Neural-network predictions for possibly hypothetical materials:

Cd2CaK2S4 [C2/m] by ML-r²SCAN and r²SCAN+rVV10 → ε_s 10.1
Fe2SiO4 [I4/mmm] by ML-r²SCAN → ε_s 16.0
In4SiTe4 [I-4] by ML-HSEsol → ε_s 14.4
TiZr4Ca4Ge7O28 [P1] by ML-r²SCAN → ε_s 15.9
HfPN3 [C2/c] by ML-r²SCAN → ε_s 19.0
K2Cd(CO3)2 [R-3m] by ML-r²SCAN → ε_s 7.1
SrGaNbO5 [C2/c] by ML-r²SCAN → ε_s 33.5
AlCa6N5 [P63/mcm] by ML-r²SCAN → ε_s 13.4
BaMgPF [P4/nmm] by ML-r²SCAN → ε_s 12.8
BiBaSbTe [R3m] by ML-r²SCAN and r²SCAN+rVV10 → ε_s 41.5
TiSrLa2O6 [P21/c] by ML-HSE → ε_s 40.1
HfGd2S5 [Pnma] by ML-r²SCAN and r²SCAN+rVV10 → ε_s 18.0
BeCoSbS2 [Pca21] by ML-r²SCAN → ε_s 19.1
In3AsP2 [Cc] by ML-r²SCAN → ε_s 13.6
GeSe2O6 [P21/c] by ML-r²SCAN → ε_s 7.3
Al2ScY3O9 [P-1] by ML-r²SCAN → ε_s 18.7
LaBaOF3 [P4/nmm] by ML-r²SCAN → ε_s 12.4
Sr2Zr3O8 [C2/m] by ML-r²SCAN → ε_s 16.4
AlInMgS4 [P2/m] by ML-r²SCAN and r²SCAN+rVV10 → ε_s 10.1
Ni3Co2MgLiF14 [P-1] by ML-r²SCAN+U and HSE06 → ε_s 6.02
SnTl4I6 [P1] by ML-r²SCAN and r²SCAN+rVV10 → ε_s 23.5
ordered SrHf0.25Ti0.75SiO5 [P-1] by ML-PBE0 → ε_s 23.4
Cu2BaO3 [Cmmm] by ML-PBEsol+U → ε_s 14.2
BaRhPO4·H2O [Pna21] by ML-r²SCAN → ε_s 9.8
PaMg2P3 [P31m] by ML-r²SCAN+rVV10 → ε_s 22.1
K3Ba2US6 [P21] by ML-r²SCAN+rVV10 → ε_s 10.2
W2BiScO8 [P21/c] by ML-r²SCAN+U and HSE06 → ε_s 36.9
MnNbO3F [P21/m] by ML-r²SCAN+U and HSE06 → ε_s 17.6
ordered Zr0.6Ti0.4SnO4 [Pmc21] by ML-r²SCAN and r²SCAN+rVV10 → ε_s 24.4
Ni2GaMnO8 [P-1] by ML-r²SCAN+U, with HSE06's ε∞ → ε_s 15.4
Sn5MnBr12 [C2/m] by ML-r²SCAN+U+rVV10 and HSE06 → ε_s 23.4
V2Pb3Se10S6 [P-1] by ML-r²SCAN and r²SCAN+rVV10 → ε_s 17.9